Learned estimates of DFT results for real and hypothetical materials (not calculations):

Sn (101)–1L-arsenene interface by ML-r2SCAN+rVV10 → unrelaxed work of separation 0.39 J/m²
TaC (100)–1L-InSe interface by ML-r2SCAN+rVV10 → unrelaxed work of separation 0.57 J/m²
ZrSiSe–1L-ZrNCl interface by ML-r2SCAN+rVV10 → unrelaxed work of separation 0.23 J/m²
Ni (111)–1L-BiOI interface by ML-r2SCAN+rVV10 → unrelaxed work of separation 0.68 J/m²
Mo (110)–1L-WSSe (S side down) interface by ML-r2SCAN+rVV10 → unrelaxed work of separation 1.61 J/m²
ZrTe<sub>2</sub>–1L-MoSe<sub>2</sub> interface by ML-r2SCAN+rVV10 → unrelaxed work of separation 0.27 J/m²
monolayer WSSe (Se side down) on Sb(0001) by ML-r2SCAN+rVV10 → unrelaxed work of separation 0.25 J/m²
PtTe<sub>2</sub>–1L-WSSe (Se side down) interface by ML-r2SCAN+rVV10 → unrelaxed work of separation 0.28 J/m²
monolayer SnSe2 on Y(0001) by ML-r2SCAN+rVV10 → unrelaxed work of separation 7.39 J/m²
monolayer MoTe2 on TaC(100) by ML-r2SCAN+rVV10 → unrelaxed work of separation 0.81 J/m²
Zn (0001)–1L-WSSe (S side down) interface by ML-r2SCAN+rVV10 → unrelaxed work of separation 0.45 J/m²
Au (110)–1L-HfS<sub>2</sub> interface by ML-r2SCAN+rVV10 → unrelaxed work of separation 0.72 J/m²
Pt<sub>3</sub>Sn (111)–1L-BiOBr interface by ML-r2SCAN+rVV10 → unrelaxed work of separation 0.35 J/m²
TaS<sub>2</sub>–1L-BiOBr interface by ML-r2SCAN+rVV10 → unrelaxed work of separation 0.23 J/m²
TiC (100)–1L-ZrNCl interface by ML-r2SCAN+rVV10 → unrelaxed work of separation 0.37 J/m²
monolayer phosphorene on Ru(0001) by ML-r2SCAN+rVV10 → unrelaxed work of separation 3.80 J/m²
Y (0001)–1L-TiS<sub>3</sub> interface by ML-r2SCAN+rVV10 → unrelaxed work of separation 6.11 J/m²
Al (100)–1L-GaS interface by ML-r2SCAN+rVV10 → unrelaxed work of separation 0.27 J/m²
Bi (01-12)–1L-α-In<sub>2</sub>Se<sub>3</sub> (tetrahedral In down) interface by ML-r2SCAN+rVV10 → unrelaxed work of separation 0.28 J/m²
monolayer MoSSe (S side down) on Fe(110) by ML-r2SCAN+rVV10 → unrelaxed work of separation 1.65 J/m²
Ti (10-11)–1L-SnS interface by ML-r2SCAN+rVV10 → unrelaxed work of separation 4.85 J/m²
TaS<sub>2</sub>–1L-SnO interface by ML-r2SCAN+rVV10 → unrelaxed work of separation 0.26 J/m²
monolayer SnS on Ta(111) by ML-r2SCAN+rVV10 → unrelaxed work of separation 5.29 J/m²